Provenance: each value below was estimated by a machine-learned model emulating the named method, and none was calculated or measured. Some random noise has been added.

Applied to the Zn monovacancy and the Sc-on-Zn substitution in adjacent positions in the ZnO lattice, ML-predicted HSE06 gives the binding energy (drop in energy from two distant neutral defects to one neutral pair) as 2.6 eV.
This section concerns the defect in Ge made by adding Li at an interstitial site to a monovacancy with two As substituted in its first shell, whose interstitial binding energy (relative to the existing neutral cluster and a distant neutral interstitial, positive if bound) in ML-predicted HSE06 is 1.9 eV.
For a system consisting of interstitial B immediately neighbouring the Pt_i defect in cuprite Cu2O (remark: all defects neutral), the ML-predicted HSE06 binding energy is 2.90 eV.
[ML-predicted HSE06] The pairing energy (isolated neutral defects minus neutral pair, positive if bound) for the 1NN complex of a single Bi atom replacing Si with a single Pt atom replacing Si in SiGe, ordered as zinc blende (the real alloy is random) is 0.90 eV.
Turning to the H interstitial attached to the vacancy-centred S4V cluster in Ge, the ML-predicted HSE06 sequential binding energy (energy with which the preformed neutral cluster holds one further neutral interstitial) amounts to 1.5 eV.
